Source of all values: a machine-learned model estimating the named method's output, not calculations or measurements. Some random noise has been added.

What does surrogate r2SCAN give for the segregation energy (energy change on moving the dopant from inside the semiconductor to its most stable interface site) of In on a host lattice site at the buried interface of Ti2In5-covered SiGe(001) (remark: an idealized interface)? -1.0 eV.
Checked the surrogate r2SCAN segregation energy (best interface site versus semiconductor bulk, negative values favour pile-up) for the ZrMo2/Si(111) heterointerface hosting Te occupying one Si site (remark: an idealized interface) and got about -2.5 eV.
In this work, the dopant segregation energy (best interface site relative to the semiconductor interior, negative if the interface is preferred) for the Sn/Ge(111) heterointerface hosting the S_Ge substitutional defect (remark: an idealized interface) at the surrogate r2SCAN level is -2.45 eV.
Applied to substitutional Zn at an interface site in the Ni3Ge/Ge(001) stack (remark: an idealized interface), surrogate r2SCAN gives the solute segregation energy (energy with the dopant at its preferred interface site less that with it in the semiconductor) as -0.9 eV.
The surrogate r2SCAN bulk-to-interface transfer energy (dopant energy at the best interface site minus that in the semiconductor) for interstitial Nb located at the Si(001)/Pd3B boundary (remark: an idealized interface) is -2.25 eV.
The interface segregation energy (referenced to the dopant inside the semiconductor, negative if the best interface site attracts it) obtained with surrogate r2SCAN for a substitutional P atom at the Sn/SiGe(110) interface (remark: an idealized interface) is -0.87 eV.
Based on surrogate r2SCAN, the energy of segregation (dopant at the optimal interface site minus dopant in the semiconductor) for one W atom in an interstitial position at the junction of amorphous Dy2O3 and SiGe(001) (remark: an idealized interface; a learned potential made the glass) is estimated at -2.96 eV.
The surrogate r2SCAN data give the bulk-to-interface transfer energy (dopant energy at the best interface site minus that in the semiconductor) for an interface between PdGa5 and Si(110) containing substitutional As on the Si site (remark: an idealized interface) as about -0.74 eV.
For an extra C atom between lattice sites at the interface of Pt2Si (ThH2 type) on SiGe(110) (remark: an idealized interface), the segregation energy per atom (most stable interface position minus a position inside the semiconductor) expected from surrogate r2SCAN is -0.1 eV.
Method: surrogate r2SCAN; property: segregation energy (dopant energy at the best interface site minus that inside the semiconductor); structure: a single Ni interstitial at the Yb3Ge5 (AlB2 type with ordered vacancies)/Ge(111) interface (remark: an idealized interface); value: -1.75 eV.
For the segregation energy for the Mg/Si(001) heterointerface hosting the Se_Si substitutional defect (remark: an idealized interface), the surrogate r2SCAN value is -2.9 eV.
What does surrogate r2SCAN give for the segregation energy (minimum dopant energy over interface sites minus its energy within the semiconductor) of substitutional S at the plane of contact between amorphous In0.9P0.1O1.6 and Si(001) (remark: an idealized interface; a learned potential made the glass)? -1.4 eV.
The surrogate r2SCAN prediction for the interfacial segregation energy of the H interstitial at the buried interface of Zr5Ge3 (Mn5Si3 type)-covered SiGe(110) (remark: an idealized interface) is -1.44 eV.
Using surrogate r2SCAN, we find that the segregation energy (minimum dopant energy over interface sites minus its energy within the semiconductor) for interstitial Ta sitting between the AuCu3 film and the Si(001) surface (remark: an idealized interface) is about -1.69 eV.
The surrogate r2SCAN value of the interface segregation energy (lowest-energy interface site minus semiconductor bulk site) for Zn on the Si sublattice at the buried interface of Cd-covered SiGe(110) (remark: an idealized interface) is -1.0 eV.
The entry for an interface between LaS and Ge(001) containing Zn at an interstitial site (remark: an idealized interface) records the surrogate r2SCAN minimum segregation energy (interface minus semiconductor interior, at the most favourable site) as about -2.0 eV.
Result for amorphous Sc0.9Hf0.1O1.55 on Si(001) with one Ag atom in an interstitial position at the interface (remark: an idealized interface; a learned potential made the glass), surrogate r2SCAN level, interfacial dopant segregation energy: -1.3 eV.
Checked the surrogate r2SCAN interfacial segregation energy (energy at the preferred interface site, taking the semiconductor interior as zero) for an interface between GdSi2 (ThSi2 type) and Si(001) containing N on the Si sublattice (remark: an idealized interface) and got -1.99 eV.
